Approximate values from a learned model for possibly hypothetical materials (not simulated directly).

Calculations on Ag5 Au1 Mn4 Si2 in #71 with ML-DFT (r2SCAN) yield a predicted VBM–CBM gap of 0.00 eV.
Calculations on amorphous Ta61Ti25Ga14 oxide with ML-r2SCAN+rVV10 (remark: a learned potential made the glass) yield an E_form of -2.97 eV/atom.
With ML-DFT (r2SCAN), we obtain for Al5 Mn1 Y1 in #123 an enthalpy of formation of -0.31 eV/atom.
With ML-r2SCAN with hybrid band edges, we obtain for amorphous Lu0.8Ti0.2O1.6 on GaN (remark: a learned potential made the glass; this method failed a lab check) a CBO (Lu0.8Ti0.2O1.6 − GaN) of 1.39 eV.
Calculations on V_O^× in Cu2 Ni1 O7 Sr2 in #139 (O-rich regime) with ML-DFT (r2SCAN) yield an energy of formation of -0.07 eV.
Calculations on Li on Zn's site in CdZnTe2 in R3m with ML-hybrid DFT (HSE06) (remark: further charges may be stable) yield a trap level Et − Ev (0/−) of 0.05 eV.
Calculations on the zirconium (0001)–1L molybdenum diselenide interface with ML-r2SCAN+rVV10 yield an unrelaxed work of separation W_sep of 2.21 J/m^2.
Calculations on Cu alloyed with Bi (T = 850 K) with ML-DFT (r2SCAN) yield a segregation free energy at grain boundaries (ΔF_seg) of -1.01 eV.
Calculations on Al2O3-La2O3-SiO2-HfO2 glass (molar ratio 29.3:21.1:39.1:10.5) with ML-r2SCAN+rVV10 (remark: a learned potential made the glass) yield an E_form of -3.38 eV/atom.
With ML-r2SCAN+rVV10, we obtain for the (001) surface of SnPb2Se6 in P21 an E_surf of 0.26 J/m^2.
Calculations on Zr_Sc in In1 S3 Sc1 in #36 with ML-r2SCAN+rVV10 with HSE06 band edges (remark: further charges may be stable) yield a trap level Et − Ev (0/−) of 2.10 eV.
With an ML model of the study of adsorption in HSE06+D4 (starting from r2SCAN's structures), we obtain for the Na3 Pu1 S6 V2 (201) surface in #12 a CO adsorption energy (HSE06+D4) of -0.79 eV.
With ML-DFT (r2SCAN), we obtain for the H3 Ni1 Sc1 (131) surface in #63 an E_surf of 1.14 J/m^2.
Calculations on Sr5Al18Si12Pd5 in P4/mmm with ML-DFT (r2SCAN) yield an incompressibility of 86 GPa.
Calculations on rocksaline MgMoN2 (0001) deposited on ferroelectric orthorhombic zirconia (210) with ML-r2SCAN+rVV10 with HSE06 band edges yield a VBO (MgMoN2 − ZrO2) of 4.64 eV.
With ML-r2SCAN+rVV10, we obtain for Be1 Te9 V2 in #123 an enthalpy of formation of -0.20 eV/atom.
Calculations on the Al2 Cd1 Li2 Mg1 P4 (100) surface in #82 with ML-DFT (r2SCAN) yield a VBM depth below vacuum of 4.99 eV.
Calculations on Au1 Pb1 Zr1 in #190 with ML-PBEsol + SOC yield a bulk resistivity at room temperature of 158 μΩ cm.
With ML-r2SCAN+U+rVV10, we obtain for the (0001) surface of Ti2SnO6 in P-31m a VBM depth below vacuum of 8.12 eV.
With ML-HSE06 + SOC, we obtain for an AlAs0.1875Sb0.8125/Al0.8125Ga0.1875As0.125Sb0.875 heterostructure on InSb(110) (remark: this method failed a lab check) a CBO (Al0.8125Ga0.1875As0.125Sb0.875 − AlAs0.1875Sb0.8125) of 0.00 eV.
With ML-r2SCAN+U, we obtain for H2 Li2 O10 Sb1 Si2 V1 in #2 a mh of 14.3 m_0.
Calculations on the Ba1 C2 Ti1 (01-12) surface in #166 with ML-r2SCAN+rVV10 yield an E_surf of 0.64 J/m^2.
Calculations on the (111) surface of ScZrPS6 in C2/c (from the bulk band edges) with ML-r2SCAN+rVV10 yield a VBM depth below vacuum of 6.48 eV.
Calculations on Ba1 O16 Sr15 in #229 with ML-hybrid DFT (HSE06) yield a predicted VBM–CBM gap of 4.64 eV.